Values estimated by a neural network for materials that may not exist (not calculations)

- Y2V2Ga8Cu (space group Cmcm): ML-r²SCAN predicted band-gap energy 0.00 eV
- Cu(OH)Br (space group P41212), (103) surface, from the bulk band edges: ML-HSE ionization potential (IP) 7.15 eV
- copper tin oxide CuSnO$_{3}$ (space group R$\bar{3}$, no. 148): ML-r²SCAN average linear thermal expansion coefficient at 300 K 6.1 ×10⁻⁶ K⁻¹
- amorphous Hf73Nb15K6Bi6 oxide: ML-r2SCAN+rVV10 (remark: a learned potential made the glass) material density 8.31 g/cc
- SbGa$_{2}$S$_{4}$ (space group P4/nnc, no. 126), sulfur vacancy migration, ion charge: -2, path: the easiest: ML-r2SCAN on a learned potential's paths migration energy ΔE$_{m}$ 1.00 eV
- MgBe$_{2}$N$_{2}$(0001)/Nb$_{2}$O$_{5}$(111) heterojunction: ML-r2SCAN+rVV10 with HSE06 band edges valence-band offset (MgBe$_{2}$N$_{2}$ minus Nb$_{2}$O$_{5}$) 2.43 eV
- HfTi$_{7}$NbGaC$_{6}$ (space group Amm2, no. 38): ML-GGA-PBEsol predicted band-gap energy 0.00 eV
- Sc$_{6}$SiAs$_{2}$Te$_{3}$ (space group C2/m, no. 12), Te–Si exchange defect, charge: 0: ML-r²SCAN site-exchange energy for two neighboring atoms 0.43 eV
- PO (space group P$\bar{3}$m1, no. 164): ML-HSE predicted band-gap energy 1.10 eV
- bcc V, dilute solid solution of cadmium: ML-r²SCAN solution energy referenced to the solute's elemental chemical potential 1.11 eV
- a-S-As-Ga (40 at.% As and 15 at.% Ga, balance S): ML-r2SCAN+D3 (remark: a learned potential made the glass) form. energy -0.23 eV atom⁻¹
- ordered Hg$_{0.5}$Zn$_{0.5}$Te (space group I$\bar{4}$2d, no. 122): ML-r2SCAN+rVV10 (remark: without LO-TO splitting) top zone-centre optical mode 177 cm-1
- Lu$_{7}$Fe$_{6}$B$_{7}$Cl$_{2}$O$_{26}$ (space group P$\bar{1}$, no. 2): ML-r2SCAN+U (remark: without LO-TO splitting) top zone-centre optical mode 1345 cm-1
- Cu$_{2}$CdSiS$_{4}$(110)/ZnTe(110) heterojunction: ML-r2SCAN+rVV10 with HSE06 band edges valence-band offset (Cu$_{2}$CdSiS$_{4}$ minus ZnTe) -0.32 eV
- Ti$_{3}$AlSi$_{4}$Mo$_{2}$Pt$_{9}$ (space group Amm2, no. 38): ML-r2SCAN, from the Fermi surface direction-averaged plasma frequency 2.18 eV
- CuInO$_{2}$(01$\bar{1}$2) with a RuSb$_{2}$(010) overlayer, lattice match 2: ML-r2SCAN+rVV10 (remark: this method failed a lab check) W$_{sep}$ 0.78 J/m²